## La3Cu3BiSb3 [I-43d]
ML-r2SCAN results
isotopically pure average lattice thermal conductivity at 300 K (r2SCAN, BTE): 2.4 W/m·K

## AgCuZnGeSe4 [I-4], at 300 K
ML-r2SCAN+rVV10 results
isotope-pure lattice thermal conductivity (LTC): 1.8 W/m·K

## NaAlW$_{2}$Si$_{3}$N$_{8}$ [Pm, No. 6], temperature: 300
ML-r2SCAN results
isotopically pure average lattice thermal conductivity at 300 K (r2SCAN, BTE): 99 W/m·K

## Sc$_{2}$MnCu$_{2}$BSe$_{5}$ [P3m1, No. 156], at 300 K
ML-r2SCAN results
isotope-pure lattice thermal conductivity (LTC): 2.0 W/m·K

## KLi$_{2}$PS$_{4}$ [I$\bar{4}$2m, No. 121], at 300 K
ML-r2SCAN+rVV10 results
isotope-pure lattice thermal conductivity (LTC): 2.3 W/m·K

## PbY8Ta3O21 [C2], at 300 K
ML-r2SCAN+U results
isotope-pure lattice thermal conductivity (LTC): 4 W/m·K

## Lu$_{3}$NbO$_{7}$ [P1, No. 1], at 300 K
ML-r2SCAN results
isotope-pure lattice thermal conductivity (LTC): 2.5 W/m·K

## Ba$_{3}$V$_{6}$S$_{6}$O$_{31}$ [P2$_{1}$, No. 4], at 300 K
ML-r2SCAN results
isotope-pure lattice thermal conductivity (LTC): 1.2 W/m·K